Rough figures, taken from calculations and perturbed at random

With approximate HSE06, we obtain for a single Al atom replacing Hf and a single F atom replacing O on neighbouring sites in monoclinic HfO2 a transition level above valence band (+1/0) of -0.19 eV. With approximate HSE06, we obtain for a V_C vacancy beside a Mg_C substitution in diamond (C) a binding energy with the Fermi level at mid-gap of 8.55 eV. With approximate HSE06, we obtain for the C_Si-V_Si pair in 4H-SiC [P63mc] (remark: C_Si–v_Si(-4) may not be converged; C_Si–v_Si can rearrange into a lower defect; at or just beyond a band edge in HSE06) a ε(-3/-4) above the valence band maximum of 2.91 eV. With approximate r2SCAN, we obtain for the interstitial He atom in the 0 charge state in La2O3 (hexagonal) (remark: The lowest form's or the saddle's largest moves, in the smaller cell and then in HSE06, add up to over 0.8 Å, so HSE06's value is less sure) a diffusion barrier (within the (0 0 1) plane) of 0.88 eV. With approximate HSE06, we obtain for Ga replacing a Si atom next to a Ga_Si substitution in silicon a binding energy (positive if they attract) (Ga_Si(-1) + Ga_Si(-1) + 2 h⁺ → Ga_Si–Ga_Si(0)) of 0.38 eV. With approximate HSE06, we obtain for an interstitial F atom in the first coordination shell of Be substituting for Ga in wurtzite GaN (remark: Be_Ga–F_i can rearrange into a lower defect; F_i can rearrange into a lower defect) a pair binding energy (Be_Ga(-1) + F_i(+1) → Be_Ga–F_i(0)) of 1.42 eV. With approximate HSE06, we obtain for the Mg_Si-K_i pair in α-quartz SiO2 [P3221] (remark: the host may rearrange around Mg_Si–K_i(-3); Mg_Si–K_i(-3) may not be converged; at or just beyond a band edge in HSE06) a -1/-3 ionization level above the VBM of 8.14 eV. With approximate HSE06, we obtain for the Ta_Hf-O_i complex in Hf0.5Zr0.5O2 in hafnia's polar orthorhombic form, with Hf and Zr in alternate (001) planes a complex binding energy for total charge +1 of -0.45 eV. Calculations on Co interstitial in charge state +3 in ZrO2 (monoclinic, unpaired electrons: 2) with approximate HSE06 (remark: If the spin changes on the way, to 4 unpaired electrons, the barrier in r2SCAN could be as low as 2.93 eV) yield a migration barrier (within the (1 0 0) plane) of 2.8 eV. With approximate HSE06, we obtain for substitutional Be on the Al sublattice next to a Hf atom occupying an Al site in wurtzite AlN a +1/0 ionization level above the VBM of 0.43 eV. Calculations on an Al atom occupying a Si site next to an Al atom occupying a Si site in zircon (ZrSiO4) with approximate HSE06 yield a ε(0/-2) referenced to the valence band edge of 1.02 eV. Calculations on Li occupying one Ga site immediately neighbouring Si on the Ga sublattice in beta-Ga2O3 [C2/m] with approximate HSE06 yield a binding energy associated with Li_Ga(-2) + Si_Ga(+1) → Li_Ga–Si_Ga(-1) of 0.92 eV. With approximate HSE06, we obtain for interstitial N diffusion in Al2O3 [R-3c] (corundum, charge -3) a long-range migration barrier (in all three dimensions) of 1.66 eV. Calculations on a nearest-neighbor pair of a vacant B site and Be at a B site in c-BN with approximate HSE06 (remark: Be_B–v_B can rearrange into a lower defect) yield a binding energy (positive if they attract) (Be_B(-1) + v_B(0) → Be_B–v_B(-1)) of -0.13 eV. With approximate HSE06, we obtain for one Zr atom in place of a host Y atom adjacent to one Al atom in place of a host Y atom in bixbyite Y2O3 a binding energy (positive if they attract) (between neutral defects) of 0.18 eV. Calculations on Mo on W's site next to a vacancy of W in bulk 2H-WS2 with approximate HSE06 yield a transition level above valence band (0/-1) of 0.6 eV. With approximate HSE06, we obtain for substitutional F on the S site directly beside Cl substituting for S in bulk 2H-MoS2 a binding energy, neutral complex from neutral partners of 0.62 eV. With approximate r2SCAN, we obtain for Ta(i) in charge state +5 in rutile TiO2 (remark: r2SCAN's barrier changed by -0.34 eV from the smaller supercell to the larger, so it may not be converged in the cell's size; In r2SCAN another form that isn't compact lies up to 0.2 eV below the one that the barrier counts from) a migration barrier (within the (0 0 1) plane) of 1.39 eV. Calculations on a complex of Te substituting for P and Si substituting for Ga at nearest-neighbour separation in zinc-blende GaP with approximate HSE06 yield a pair binding energy (Si_Ga(+1) + Te_P(+1) + 2 e⁻ → Si_Ga–Te_P(0)) of 1.19 eV. With approximate HSE06, we obtain for the O vacancy beside substitutional N on the O sublattice in rock-salt MgO a pair binding energy for a Fermi level at mid-gap of 0.48 eV. With approximate HSE06, we obtain for N on the O site in InGaZnO4 [P2/m] (an ordered alloy) (remark: N_O(+4) may not be converged) an energy of the +4/0 transition above the valence band top of 1.02 eV. Calculations on N hopping via vacancies in ZnO [P63mc] (wurtzite, on O's site, paired with a vacancy of O, charge +1) with approximate r2SCAN yield a migration barrier (within the (0 0 1) plane) of 1.64 eV. Calculations on O on Se's site next to Re on W's site in bulk 2H-WSe2 with approximate HSE06 (remark: the donor level of Re_W is probably too deep) yield a binding energy with pair and constituents neutral of -0.15 eV. Calculations on an In_Ge substitution next to an oxygen atom at an interstitial site in diamond-cubic Ge [Fd-3m] with approximate HSE06 yield a neutral complex dissociation energy of 0.15 eV.